# Estimates from a network trained on simulations for known or invented materials

ML-HSE06, on the structure from r2SCAN+U run on orthorhombic CoMnO₂ in Pna2₁ finished: electronic permittivity = 4.41
ML-DFT-r2SCAN run on (113)-oriented orthorhombic BaTi₂O₅ surface in Cmcm finished: surface energy = 0.79 J/m2